# ML estimates for materials that may not exist (not first-principles results)

Hf4NbN5 (P63/mmc, No. 194) / ML-DFT (r2SCAN) / plasma energy ħω_p 3.37 eV